Estimated by a model fitted to DFT

[estimated DFT-HSE06] monoclinic HfO2 (P21/c), Se on O's site next to Sr on Hf's site: binding energy (positive if they attract) (Se_O(0) + Sr_Hf(-2) → Se_O–Sr_Hf(-2)) = 0.48 eV
[ML-DFT-HSE06] 4H-carborundum, (Sc(Si)–Co(i)) defect complex: binding energy (positive if they attract) (Sc_Si(-1) + Co_i(0) → Sc_Si–Co_i(-1)) = 0.58 eV